Task: estimate the ML-DFT-r2SCAN result for monoclinic Cu6In4Be5Si5Te20 [Cc, no. 9] (temperature: 300 K).
Answer: isotopically pure lattice thermal conductivity 2.22 W m⁻¹ K⁻¹

Task: estimate the ML-DFT-r2SCAN result for monoclinic IrAg5Ti2O4F9 [Cc, no. 9] (temperature: 300 K).
Answer: isotopically pure lattice thermal conductivity 0.77 W m⁻¹ K⁻¹

Q: What does ML-r2SCAN+rVV10 give for monoclinic CdAg2SiTe4 [Pc, no. 7]?
A: The isotopically pure average lattice thermal conductivity at 300 K (r2SCAN, BTE) is 0.59 W m⁻¹ K⁻¹.

Task: estimate the ML-r2SCAN+U+rVV10 result for triclinic Al3YCl12 [P1, no. 1] (temperature: 300 K).
Answer: isotopically pure lattice thermal conductivity 0.44 W m⁻¹ K⁻¹

Task: estimate the ML-DFT-r2SCAN result for tetragonal AlZn2AgSe4 [I-42m, no. 121] (temperature: 300).
Answer: isotopically pure average lattice thermal conductivity at 300 K (r2SCAN, BTE) 3.24 W m⁻¹ K⁻¹

Task: estimate the ML-DFT-r2SCAN result for orthorhombic Ga3LaSrO7 [Cmm2, no. 35] (temperature: 300 K).
Answer: isotopically pure lattice thermal conductivity 1.47 W m⁻¹ K⁻¹

Q: What does ML-DFT-r2SCAN give for orthorhombic Al2La4O9 [Cmmm, no. 65] (temperature: 300 K)?
A: The isotopically pure lattice thermal conductivity is 2.58 W m⁻¹ K⁻¹.

Q: What does ML-r2SCAN+rVV10 give for rhombohedral UZr8Se3S15 [R-3m, no. 166] (temperature: 300 K)?
A: The isotopically pure lattice thermal conductivity is 4.3 W m⁻¹ K⁻¹.

Q: What does ML-r2SCAN+rVV10 give for Mn2MgSnSe4 [I-4] (temperature: 300)?
A: The isotopically pure average lattice thermal conductivity at 300 K (r2SCAN, BTE) is 1.78 W m⁻¹ K⁻¹.

Task: estimate the ML-DFT-r2SCAN result for ThHf2Se6 [P-31m] (at 300 K).
Answer: isotopically pure lattice thermal conductivity 3.4 W m⁻¹ K⁻¹

Q: What does ML-DFT-r2SCAN give for Ge2Si [P-3m1]?
A: The isotopically pure average lattice thermal conductivity at 300 K (r2SCAN, BTE) is 68 W m⁻¹ K⁻¹.

Task: estimate the ML-DFT-r2SCAN result for rhombohedral Bi2Y2Ca4Rb2O13 [R-3, no. 148] (temperature: 300 K).
Answer: isotopically pure lattice thermal conductivity 4.1 W m⁻¹ K⁻¹

Task: estimate the ML-DFT-r2SCAN result for Mg2AsN3 [Imm2] (temperature: 300).
Answer: isotopically pure average lattice thermal conductivity at 300 K (r2SCAN, BTE) 65 W m⁻¹ K⁻¹

Task: estimate the ML-r2SCAN+rVV10 result for cubic AlScCa3Sb4 [F-43m, no. 216].
Answer: isotopically pure average lattice thermal conductivity at 300 K (r2SCAN, BTE) 2.40 W m⁻¹ K⁻¹

Task: estimate the ML-DFT-r2SCAN result for NbBO4 [I41/amd] (at 300 K).
Answer: isotopically pure lattice thermal conductivity 40 W m⁻¹ K⁻¹

Task: estimate the ML-DFT-r2SCAN result for orthorhombic Ta2ZnS6 [Pbcn, no. 60].
Answer: isotopically pure average lattice thermal conductivity at 300 K (r2SCAN, BTE) 2.98 W m⁻¹ K⁻¹